Estimates, from a fitted model

Columns: ML-estimated longitudinal sound velocity [km/s]; ML-estimated total thermal conductivity [W/(m K)]; ML-estimated shear modulus G [GPa]
Al<sub>0.9</sub>Ga<sub>0.1</sub>As<sub>0.87</sub>Sb<sub>0.13</sub> 5.6 12.5 40.2
Sr<sub>2</sub>CdSb<sub>2</sub> 3.5 0.97 21.4
ErDyIn 3.4 9.3 28.4
Eu<sub>2</sub>ZnAs<sub>2</sub> 3.8 1.34 33.6
YO6Si6 7.5 5.2 51
Ba8Cu7.28Ge38.72 (space group Pm-3n) 4.0 10.0 27.7
TaEu<sub>3</sub>P<sub>3</sub>O 4.1 1.89 38.6
Gd6OSb2 3.6 1.99 34.9